Throughout this document, values are a machine-learned model's estimates of what the named functional would produce, not calculations or measurements. Some random noise has been added.

For Ag on In's site next to H on P's site in zinc-blende InP (F-43m), the E_bind (neutral defects, positive means attraction) at the ML-HSE06 level of theory is 1.50 eV.
The ML-HSE06 number for the complex binding energy (energy released on pairing) for neutral defects of an interstitial S atom complexed with a Sc-on-Si substitution in zinc-blende SiC is about 1.3 eV.
Q: What is the ML-r2SCAN interface segregation energy for the Sc interstitial at the interface between CaGe and Si(110) (remark: an idealized interface)? A: about -1.73 eV.
Property: binding energy (positive if they attract) (between neutral defects); system: the Al(i)-Cl(S) complex in zinc-blende ZnS; ML-HSE06 value: 1.0 eV.
Going by ML-r2SCAN, the relaxed adhesion energy (work per area to split the interface, minimized over which surface keeps the impurity) for the Sn(100)/TiSi(210) (FeB type) junction incorporating an amount of Cl equivalent to 1/2 ML (remark: not checked against measurements) should be 0.1 J m-2.
The ML-HSE06 number for the trapping energy (energy released when the neutral cluster binds one more neutral interstitial) of one Ni atom in an interstitial position held at a monovacancy with four S substituted in its first shell in α-Ge is 1.5 eV.
For a system consisting of the Y2Au (relaxed from COD 2018284)/Si(001) interface with the Ni interstitial (remark: an idealized interface), the ML-r2SCAN energy of segregation (dopant at the optimal interface site minus dopant in the semiconductor) is -1.3 eV.
Going by ML-HSE06, the binding energy (positive if they attract) (between neutral defects) for an interstitial Pd atom neighboring Se replacing Si in zinc-blende SiGe (F4̄3m, modeled as an ordered alloy) should be about 0.5 eV.
Density functional theory with ML-r2SCAN puts the interfacial segregation energy (energy at the preferred interface site, taking the semiconductor interior as zero) for N substituting for Si at the interface that Si(001) forms with PtGe2 (remark: an idealized interface) at -2.4 eV.
Modelling the complex formed by a vacant O site and S at the O position (Va_O–S_O) in antiferrodistortive SrTiO3 with ML-HSE06, one finds that the association energy (positive means attraction) for neutral defects is 1.1 eV.
With ML-r2SCAN, the work of separation after relaxation for Au(001)/ReB2(10-10) (rhenium diboride type) with 0.25 ML of S between film and substrate (remark: not checked against measurements) is 1.5 J m-2.
